Learned estimates of DFT results for real and hypothetical materials (not simulated directly).

[ML-r²SCAN] Ni2PdPt5 (P1, triclinic): E_form = -0.06 eV per atom